Learned estimates of DFT results (not simulated directly)

With ML-r2SCAN+rVV10, we obtain for Si–B–Sr–O–N glass (19.6 at.% Si, 14.1 at.% B, 9 at.% Sr, 33.2 at.% O and 24.1 at.% N) (remark: a learned potential made the glass) a ρ of 2.96 g/cm3.